{"formula": "film of As(0001) (R-3m) on Bi2Te2S(0001) (R-3m)", "xc": "ML-r²SCAN+rVV10", "remark": "this method failed a lab check", "work of separation per unit area [J/m^2]": 0.3}
{"formula": "R-3m GeSb2Te4(0001) on Pm-3m PbTiO3(100)", "xc": "ML-r²SCAN+rVV10", "remark": "this method failed a lab check", "work of separation per unit area [J/m^2]": 0.4}
{"formula": "film of CrB(010) (Cmcm) on BaH2(001) (Pnma), coincidence cell 2", "xc": "ML-r²SCAN+rVV10", "remark": "this method failed a lab check", "work of separation per unit area [J/m^2]": 1.8}
{"formula": "Fm-3m Li2Se(111) on Fd-3m Ti2C(110)", "xc": "ML-r²SCAN+rVV10", "remark": "this method failed a lab check", "work of separation per unit area [J/m^2]": 1.5}
{"formula": "film of BaF2(111) (Fm-3m) on Yb(111) (Fm-3m)", "xc": "ML-r²SCAN+rVV10", "remark": "this method failed a lab check", "work of separation per unit area [J/m^2]": 0.9}
{"formula": "film of 4H SiC(11-20) on Cu2ZnSnS4(100) (I-4), coincidence cell 2", "xc": "ML-r²SCAN+rVV10", "remark": "this method failed a lab check", "work of separation per unit area [J/m^2]": 1.5}
{"formula": "film of ScTaO4(110) (P2/c) on TiC(100) (Fm-3m)", "xc": "ML-r²SCAN+rVV10", "remark": "this method failed a lab check", "work of separation per unit area [J/m^2]": 1.3}
{"formula": "Fm-3m NiSi2(111) on F-43m BP(111)B", "xc": "ML-r²SCAN+rVV10", "remark": "this method failed a lab check", "work of separation per unit area [J/m^2]": 2.3}
{"formula": "film of TiAl(110) (P4/mmm) on YNiBi(110) (F-43m)", "xc": "ML-r²SCAN+rVV10", "remark": "this method failed a lab check", "work of separation per unit area [J/m^2]": 2.2}
{"formula": "film of CuAu(101) (P4/mmm) on PbSb2O6(10-12) (P-31m)", "xc": "ML-r²SCAN+rVV10", "remark": "this method failed a lab check", "work of separation per unit area [J/m^2]": 1.2}
{"formula": "R-3m Ti8C5(01-15) on P21/c La2Si2O7(011)", "xc": "ML-r²SCAN+rVV10", "remark": "this method failed a lab check", "work of separation per unit area [J/m^2]": 1.5}
{"formula": "Cmcm CaPtO3(011) on P4/mbm RbAlF4(001)", "xc": "ML-r²SCAN+rVV10", "remark": "this method failed a lab check", "work of separation per unit area [J/m^2]": 0.4}
{"formula": "film of Mg(0001) (P63/mmc) on Cu2GeTe3(010) (Imm2)", "xc": "ML-r²SCAN+rVV10", "remark": "this method failed a lab check", "work of separation per unit area [J/m^2]": 0.9}
{"formula": "film of NdSF(001) (P4/nmm) on LaMg(100) (Pm-3m), coincidence cell 2", "xc": "ML-r²SCAN+rVV10", "remark": "this method failed a lab check", "work of separation per unit area [J/m^2]": 1.5}
{"formula": "P4/nmm WO3(001) on P63/mmc Pt2Si3(0001)", "xc": "ML-r²SCAN+rVV10", "remark": "this method failed a lab check", "work of separation per unit area [J/m^2]": 1.4}
{"formula": "P-6m2 MoC(11-20) on P63/mmc MoS2(0001)", "xc": "ML-r²SCAN+rVV10", "remark": "this method failed a lab check", "work of separation per unit area [J/m^2]": 1.1}